| Compound | Space group | System | Functional | Remark | Result |
|---|---|---|---|---|---|
| MgTcSeO6 | P21212 | interstitial O | ML-r²SCAN+rVV10 with HSE06 band edges | further charges may be stable | transition level above valence band (+1/0) 1.03 eV |
| Ba$_{2}$Te$_{2}$(001) | Pbam | from the bulk band edges | ML-r²SCAN+rVV10 | - | ionization potential 4.29 eV |
| Tb7RhBr12 | R-3 | - | ML-DFT-r2SCAN | - | mean lattice thermal conductivity with one isotope of each element at 300 K by the Boltzmann equation in r2SCAN 0.59 W/(m K) |
| C$_{13}$H$_{14}$N$_{4}$O$_{3}$S | P$\bar{1}$ | - | ML-DFT-r2SCAN | - | electronic permittivity 3.02 |
| TmCo2Si2 | I4/mmm | - | ML-DFT-r2SCAN | - | shear modulus 112 GPa |
| Mn8Sb16O33 | P1 | (110) surface | ML-RPBE | - | adsorption energy of O by RPBE 1.24 eV |
| Ga$_{2}$Cd$_{2}$O$_{5}$ | R3m | - | ML-DFT-r2SCAN | - | electron effective mass 0.198 m_e |
| Ge$_{2}$TeSe$_{6}$ | R3 | - | ML-r²SCAN+rVV10 | - | electron effective mass 0.54 m_e |